Estimated by a model fitted to DFT

ZrPtGe(100)/Mo3B2(100) by ML-r2SCAN+rVV10 -> separation work 4.13 J m⁻²
Cd(0001) on a Ca-terminated CaTiO3(010) (orthorhombic perovskite type) substrate by ML-r2SCAN+rVV10 (remark: this method failed a lab check: a work of adhesion's change between two substrates) -> ideal work of separation (W_sep) 0.55 J m⁻²
CuAu3(100)/cubic TaN(100) by ML-r2SCAN+rVV10 -> separation work 2.21 J m⁻²
V3Ge(110)/CaAg(001) by ML-r2SCAN+rVV10 -> separation work 2.3 J m⁻²
R-3m Sb(01-15) on Pm-3m HoHg(100) by ML-r2SCAN+rVV10 -> separation work 2.18 J m⁻²
In2Si2O7(110)/NaLuS2(0001) by ML-r2SCAN+rVV10 -> separation work 0.56 J m⁻²
ScSb(100)/RbI(100) by ML-r2SCAN+rVV10 (remark: this method failed a lab check: work of separation) -> separation work 0.25 J m⁻²
Fm-3m Co2MnGa(110) on P3121 BaZnO2(01-12) by ML-r2SCAN+rVV10 (remark: this method failed a lab check: work of separation) -> separation work 1.84 J m⁻²
FeRh(111)/MgCl2(0001) by ML-r2SCAN+rVV10 (remark: this method failed a lab check: work of separation) -> separation work 0.46 J m⁻²
Pm-3m RuAl(111) on P4/mmm PdHg(110) by ML-r2SCAN+rVV10 -> separation work 2.85 J m⁻²
LaMg2(111)/Ta2C(0001) by ML-r2SCAN+rVV10 -> separation work 3.18 J m⁻²
Ti2Se(100)/HoRh(110) by ML-r2SCAN+rVV10 -> separation work 2.95 J m⁻²